# Learned estimates of DFT results

When amorphous Ca0.6Ta0.4O1.6 in contact with 4H-SiC is calculated with ML-r²SCAN with hybrid band edges (remark: a learned potential made the glass; this method failed a lab check), the band offset CBM(Ca0.6Ta0.4O1.6) − CBM(4H-SiC) is 0.16 eV.
We ran an ML model of a learned potential on amorphous As17S59Te24 and found that its density is 3.59 g/cm3.
We ran ML-r²SCAN+rVV10 with HSE06 band edges on P63/mmc WB2(0001) on I-42m Cu2CdSnTe4(001) (remark: this method failed a lab check) and found that its Ec − EF at the interface is 0.24 eV.
We ran ML-HSE06 + spin-orbit coupling on the junction between Al0.5625Ga0.4375As0.5Sb0.5 and In0.8125Ga0.1875As0.3125P0.6875 on a (001) InP substrate (remark: this method failed a lab check) and found that its band offset VBM(Al0.5625Ga0.4375As0.5Sb0.5) − VBM(In0.8125Ga0.1875As0.3125P0.6875) is 0.41 eV.